Estimated by a model fitted to DFT

Compound  Case  Functional  Energy released by the reaction F_i(-1) + K_i(+1) → F_i–K_i(0) [eV]
monoclinic HfO2  complex of a F interstitial and an extra, interstitial K atom  ML-predicted HSE06  0.68